# Output of a DFT surrogate (not first-principles results)

Calculations on the (10-10) surface of HfTiP (P-62m) with ML-r2SCAN yield a surface energy of 2.12 J/m2. With ML-r2SCAN, we obtain for YPtBe (Cmcm) an energy of formation of -0.91 eV/atom. Calculations on the (010) surface plane of ZnIn2GeN4 (No. 33) with ML-BEEF-vdW, on RPBE's structures yield an adsorption energy of O by BEEF-vdW of 1.87 eV. With ML-r2SCAN, we obtain for the (110) surface plane of IrFe4 (No. 63) a surface energy of 2.59 J/m2.